# Approximate values from a learned model for known or invented materials (not simulated directly)

[ML-r2SCAN] Hg2Ga2Sn (C2/m): free-carrier plasma frequency = 7.30 eV
[ML-r2SCAN] Hf₃Au₄ (I4/mmm): free-carrier plasma frequency = 3.50 eV